ordered Ti0.5Hf0.5O2 in Pmmm
functional: ML-r2SCAN meta-GGA
optical dielectric constant: 5.61

Ba3SrHf5CuO15 in P4/ncc
functional: ML-r2SCAN and HSE06
optical dielectric constant: 4.13

Bi2(CrO4)3 in P1
functional: ML-r2SCAN meta-GGA
optical dielectric constant: 4.66

TmAu2ScTe2S2 in Pmc2_1
functional: ML-r2SCANh
optical dielectric constant: 9.1

CaMg8Cd7O16 in P-1
functional: ML-HSE06 hybrid DFT
optical dielectric constant: 3.86

LiCu3Ti2O6 in P63/mcm
functional: ML-r2SCAN+U
optical dielectric constant: 6.36

La4Ti3SnP8O33 in P-1
functional: ML-r2SCAN meta-GGA
optical dielectric constant: 3.37

NpPaBr2O4 in P21
functional: ML-HSE06 hybrid DFT
optical dielectric constant: 4.30

La2TiSbO7 in R-3
functional: ML-HSE06 hybrid DFT
optical dielectric constant: 4.77

GeSi2O2 in C2
functional: ML-HSE06 hybrid DFT
optical dielectric constant: 5.59

Ra5V3O12F in P63/m
functional: ML-HSE06 hybrid DFT
optical dielectric constant: 3.15

lithium magnesium phosphate in Cmcm
functional: ML-r2SCAN+U and HSE06
optical dielectric constant: 2.60